Predictions of a model fitted to DFT for materials that may not exist (not calculations)

- tetragonal ZnGa₂SiN₄ (space group I-42m): ML-r²SCAN+rVV10 hole effective mass 1.08 m_0
- monoclinic Cs₄HClF₂ (space group P2/m): ML-r²SCAN+rVV10 hole effective mass 7.3 m_0
- CHAgO2 (space group Pccn): ML-r²SCAN+rVV10 hole effective mass 2.41 m_0
- NaLi2Bi3Te3O3 (space group Fdd2): ML-r²SCAN+rVV10 hole effective mass 0.293 m_0
- monoclinic Mg₂In₂Cu₂Se₃S₃ (space group P2₁/m): ML-r²SCAN hole effective mass 1.19 m_0
- monoclinic Rb₆Cd₂HgPb₃O₁₂ (space group P2/m): ML-r²SCAN hole effective mass 2.47 m_0
- K2NaLiS2 (space group Ibam): ML-r²SCAN hole effective mass 2.54 m_0
- LiCuAlF6 (space group C2/m): ML-r²SCAN hole effective mass 21.6 m_0
- trigonal Ge₃Pd₃I₁₃Br₅ (space group P-31c): ML-r²SCAN+rVV10 hole effective mass 3.3 m_0
- monoclinic scandium triformate (space group Cm): ML-r²SCAN+rVV10 hole effective mass 3.4 m_0
- monoclinic YHf₄NbSe₃S₉ (space group C2): ML-r²SCAN+rVV10 hole effective mass 0.77 m_0
- cubic potassium cadmium bromide (K₆CdBr₈) (space group Fm-3m): ML-r²SCAN+rVV10 hole effective mass 8.2 m_0
- orthorhombic chromium oxide (Cr₅O₁₂) (space group Pmmn): ML-r²SCAN+U hole effective mass 13.5 m_0
- monoclinic copper titanium sulfide (Cu₂TiS₃) (space group Cc): ML-r²SCAN hole effective mass 1.23 m_0
- trigonal TmAgGeTe₃ (space group P3m1): ML-r²SCAN+rVV10 hole effective mass 0.44 m_0
- tetragonal gallium antimonate (space group I4₁md): ML-r²SCAN hole effective mass 1.61 m_0